Surrogate-model predictions

compound	space group	case	method	result
wurtzite GaN	P63mc	Ga on N's site next to Hf on Ga's site	ML-predicted DFT-HSE06	E_b (Ga_N^{•} + Hf_Ga^{•} ⇌ (Ga_N–Hf_Ga)^{••}, positive means attraction) -0.21 eV
HfO2	Pca21	Mg on Hf's site next to W on Hf's site	ML-DFT-HSE06	E_b (Mg_Hf′′ + W_Hf′′′ ⇌ (Mg_Hf–W_Hf)′′′′′, positive means attraction) -0.73 eV